Output of a DFT surrogate for materials that may not exist (not calculations):

We ran ML-r²SCAN on Sc3Zn6AgPt5Rh5 [R-3m, #166] and found that its RMS Fermi velocity is 5.40 ×10⁵ m/s.
We ran ML-r²SCAN on Mg5In [R32, #155] and found that its RMS Fermi velocity is 10.2 ×10⁵ m/s.
We ran ML-r²SCAN on CoPt9Zn2 [P4/mmm, #123] and found that its RMS Fermi velocity is 4.11 ×10⁵ m/s.
When Ba2InSi2 [P4/mbm, #127] is calculated with ML-r²SCAN, the RMS Fermi velocity is 4.08 ×10⁵ m/s.
When LaNi3Au [Imma, #74] is calculated with ML-r²SCAN, the RMS Fermi velocity is 2.68 ×10⁵ m/s.
We ran ML-r²SCAN on Y6In6Ag2Ir5 [P6_3/mmc, #194] and found that its RMS Fermi velocity is 2.88 ×10⁵ m/s.
We ran ML-r²SCAN on Mg2Rh5AlB2 [P4/mbm, #127] and found that its RMS Fermi velocity is 5.77 ×10⁵ m/s.
When Nb2TiPt3 [Pmm2, #25] is calculated with ML-r²SCAN, the RMS Fermi velocity is 5.33 ×10⁵ m/s.
When ScFe4Ag2Pd9Au6 [P3m1, #156] is calculated with ML-r²SCAN, the RMS Fermi velocity is 4.92 ×10⁵ m/s.
When Nb3PtN [Cmcm] is calculated with ML-r²SCAN, the RMS Fermi velocity is 2.89 ×10⁵ m/s.
We ran ML-r²SCAN on Zn8Ga3Bi2 [Cmmm, #65] and found that its RMS Fermi velocity is 9.4 ×10⁵ m/s.
When MnRh5Ag2 [I4/mmm, #139] is calculated with ML-r²SCAN, the RMS Fermi velocity is 3.19 ×10⁵ m/s.
When Ca2Zr2Ga [Fdd2] is calculated with ML-r²SCAN, the RMS Fermi velocity is 2.30 ×10⁵ m/s.
When Y4GaCo3Cu6Ge7 [Cmmm] is calculated with ML-r²SCAN, the RMS Fermi velocity is 3.81 ×10⁵ m/s.
When Y3VRu8 [R3m] is calculated with ML-r²SCAN, the RMS Fermi velocity is 2.70 ×10⁵ m/s.
We ran ML-r²SCAN on Mg3Au14Bi [P3m1, #156] and found that its RMS Fermi velocity is 7.05 ×10⁵ m/s.
When Al4WFe [P4/mmm, #123] is calculated with ML-r²SCAN, the RMS Fermi velocity is 3.52 ×10⁵ m/s.
We ran ML-r²SCAN on BaAg6O8 [Fm-3m, #225] and found that its RMS Fermi velocity is 2.33 ×10⁵ m/s.
We ran ML-r²SCAN on TiCoPdCu [I-4m2, #119] and found that its RMS Fermi velocity is 3.84 ×10⁵ m/s.
When Bi3Al3S8 [R-3m] is calculated with ML-r²SCAN+rVV10, the RMS Fermi velocity is 5.00 ×10⁵ m/s.
When Nb7VFe8Cu8 [P-1, #2] is calculated with ML-r²SCAN, the RMS Fermi velocity is 1.74 ×10⁵ m/s.
We ran ML-r²SCAN on LuHfTa2B8 [P-1, #2] and found that its RMS Fermi velocity is 7.53 ×10⁵ m/s.
When ordered Si0.2Sn0.8SbP [P-3m1, #164] is calculated with ML-r²SCAN, the RMS Fermi velocity is 6.90 ×10⁵ m/s.
We ran ML-r²SCAN on Hf3In3Cu4Ge4Au8 [Immm, #71] and found that its RMS Fermi velocity is 6.11 ×10⁵ m/s.
When Te5InBi2 [I4/mcm, #140] is calculated with ML-r²SCAN, the RMS Fermi velocity is 4.82 ×10⁵ m/s.
We ran ML-r²SCAN on Li2Ni5Si [P4/mmm, #123] and found that its RMS Fermi velocity is 3.26 ×10⁵ m/s.
We ran ML-r²SCAN on TiYMn4Si4 [P4/mmm, #123] and found that its RMS Fermi velocity is 2.98 ×10⁵ m/s.
We ran ML-r²SCAN on TaAl3Co12 [I4/mmm] and found that its RMS Fermi velocity is 2.99 ×10⁵ m/s.
We ran ML-r²SCAN on Hf2MoGe2 [P4/mbm, #127] and found that its RMS Fermi velocity is 3.63 ×10⁵ m/s.
We ran ML-r²SCAN on Ba3Ti5Al4W [P3m1, #156] and found that its RMS Fermi velocity is 2.05 ×10⁵ m/s.
We ran ML-r²SCAN on AgPtTe2 [R3m, #160] and found that its RMS Fermi velocity is 6.90 ×10⁵ m/s.
We ran ML-r²SCAN+rVV10 on La2CoC [Immm, #71] and found that its RMS Fermi velocity is 3.32 ×10⁵ m/s.